amorphous Ge₀.₂₇Si₀.₁Sb₀.₂₁Te₀.₄₂ | an ML model of a learned potential | ρ 5.26 g/cc